Learned estimates of DFT results (not calculations).

* Ta2W2O11 (P-1): ML-DFT-r2SCAN shear modulus of elasticity 57 GPa